# Output of a DFT surrogate for possibly hypothetical materials

ML-r2SCAN+rVV10 run on Al₃Sc(111)/Mo-terminated MoB₂(0001) finished: interfacial spacing d = 2.2 Å
ML-r2SCAN+rVV10 run on Nb(110) on Na2O(111) (antifluorite structure) finished: interfacial spacing d = 3.0 Å
ML-r2SCAN+rVV10 run on K(110) on KCl(001) (rock salt structure) finished: interfacial spacing d = 3.4 Å
ML-r2SCAN+rVV10 run on Ta(110)/N-terminated ε-TaN-type TaN(112̄1) finished: interfacial spacing d = 1.2 Å
ML-r2SCAN+rVV10 run on Ni(111)/W₂C(101) finished: interfacial spacing d = 1.7 Å
ML-r2SCAN+rVV10 run on Ag(111)/YSi(010) finished: interfacial spacing d = 2.5 Å
ML-r2SCAN+rVV10 run on Nb(110)/KMgF₃(110) finished: interfacial spacing d = 2.0 Å
ML-r2SCAN+rVV10 run on Sb(0001)/Pt₂Si(112) finished: interfacial spacing d = 2.3 Å
ML-r2SCAN+rVV10 run on Bi(0001)/PdSi(011) finished: interfacial spacing d = 2.0 Å
ML-r2SCAN+rVV10 run on Pd(001)/C54-type TiSi₂(001) finished: interfacial spacing d = 1.8 Å
ML-r2SCAN+rVV10 run on Al₃Sc(111)/N-terminated MoN(112̄0) finished: interfacial spacing d = 1.0 Å
ML-r2SCAN+rVV10 run on Hf(0001) on B-ended TaB2(0001) (aluminium diboride structure) finished: interfacial spacing d = 1.7 Å
ML-r2SCAN+rVV10 run on Mo(110)/ZnO(112̄0) finished: interfacial spacing d = 1.6 Å
ML-r2SCAN+rVV10 run on Ag(111) on V2O5(001) (shcherbinaite structure) finished: interfacial spacing d = 1.8 Å
ML-r2SCAN+rVV10 run on Co(0001)/LaScO₃(100) finished: interfacial spacing d = 1.6 Å
ML-r2SCAN+rVV10 run on Al3Sc(111) on Y2Si2O7(110) (thortveitite structure) finished: interfacial spacing d = 2.1 Å
ML-r2SCAN+rVV10 run on Rh(111)/B-terminated HfB₂(0001) finished: interfacial spacing d = 1.9 Å
ML-r2SCAN+rVV10 run on Ag(001)/Nb₂C(011̄1) finished: interfacial spacing d = 2.2 Å
ML-r2SCAN+rVV10 run on Rh(111)/MgAl₂O₄(001) finished: interfacial spacing d = 2.4 Å
ML-r2SCAN+rVV10 run on Ni(001)/ZrC(001) finished: interfacial spacing d = 1.8 Å
ML-r2SCAN+rVV10 run on Pd(001)/ε-TaN-type TaN(101̄1) finished: interfacial spacing d = 1.5 Å
ML-r2SCAN+rVV10 run on Ni(001)/CoSi(001) finished: interfacial spacing d = 1.7 Å
ML-r2SCAN+rVV10 run on Pd(001) on TaSi2(10−11) (C40 structure) finished: interfacial spacing d = 1.3 Å
ML-r2SCAN+rVV10 run on Sn(100) on ZrO2(001) (tetragonal zirconia structure) finished: interfacial spacing d = 2.5 Å